| crystal | space group | case | method | work function [eV] |
|---|---|---|---|---|
| Al2Y(103) slab | Imma, no. 74 | - | ML-DFT-r2SCAN | 3.8 |
| Y2NiIr | Fm-3m | (110) surface | ML-DFT-r2SCAN | 3.3 |